| Compound | Theory | Band offset VBM(film) − VBM(substrate) [eV] |
|---|---|---|
| ThO2(111)/MgSe(100) stack | ML-r2SCAN+rVV10 with HSE06 band edges | -2.32 |
| I41/amd ThCl4(001) on Ima2 Ba2In2O5(100) | ML-r2SCAN+rVV10 with HSE06 band edges | -2.02 |